formula & symmetry & system & method & close anti-site pair energy [eV] \\
\hline
ScTi2 & Fd-3m, no. 227 & Ti and Sc on each other's sites, charge: 0 & ML-r²SCAN & 0.55 \\
NaLaFeWO6 & P21, no. 4 & La and Na on each other's sites, charge: 0 & ML-r2SCAN+U & 0.74 \\
Mg2Pd8As & Immm & As and Pd on each other's sites, charge: 0 & ML-r²SCAN & 1.60 \\
Ba3ErZrSb6 & Cm, no. 8 & Ba and Zr on each other's sites, charge: 0 & ML-r2SCAN+rVV10 & 2.07 \\